{"compound": "amorphous silicon aluminum zinc zirconium oxide (Si₀.₄₁Al₀.₂₅Zn₀.₁₈Zr₀.₁₆O₁.₆₉₅)", "method": "ML-r2SCAN with HSE06's shift", "remark": "a learned potential made the glass; this method failed a lab check", "predicted Tauc gap [eV]": 5.58}
{"compound": "MgGa₂ on top of AlN (000-1)", "method": "ML-DFT-r2SCAN", "interface energy [J/m²]": 1.50}